Machine-learning estimates, not calculations

Au (111)/Hf₅Si₃ (0001) stack / surrogate r2SCAN+rVV10 / work of separation W_sep: 3.93 J/m2
hexagonal C (0001)/YbIn (111) stack / surrogate r2SCAN+rVV10 / work of separation W_sep: 0.8 J/m2